ZnO(000-1)–NbPt2 interface by ML-r2SCAN -> interface energy 0.85 J/m2
Ca3NbO5 (P21/c) by ML-r²SCAN+rVV10, without spin-orbit coupling, over all directions -> electron band mass 2.36 m_e
Sr4GeTe2(100) surface (Pnma, #62) by ML-r²SCAN+rVV10 -> VBM depth below vacuum 2.72 eV
MgSnS2 (R3m, #160) by ML-r2SCAN -> effective mass of holes 0.53 m_e
glassy Ti0.57Al0.34P0.09O1.88 by ML-r²SCAN+rVV10 (remark: a learned potential made the glass) -> mass density 3.49 g cm⁻³
Ba2Zr7O16 (R-3, #148) by ML-HSE06 (remark: without LO-TO splitting) -> highest-frequency Γ mode without LO–TO splitting 773 cm-1
V10Ge7 (P-31m, #162) by ML-r²SCAN+rVV10 -> predicted electronic band gap 0.00 eV
Ga4Ge3 (I4/mmm, #139) by ML-PBEsol -> ρ(300 K) 17.3 micro-ohm cm
Ba5Au2O8 (I4/mmm, #139) by ML-r²SCAN+rVV10 -> shear modulus μ 37.1 GPa
Ti33Mo2Ir2OsN41 (Pmmm, #47) by ML-r2SCAN -> shear modulus μ 175 GPa
interface of Ca0.5Pb0.5HfO3 with LaSc0.75Lu0.25O3 on a (001) SrHfO3 substrate by an ML model of a dielectric-dependent hybrid+SOC (remark: this method failed a lab check) -> valence-band edge of Ca0.5Pb0.5HfO3 above that of LaSc0.75Lu0.25O3 0.78 eV
ZnSb2 (Pna21) by ML-r2SCAN -> shear modulus μ 24.5 GPa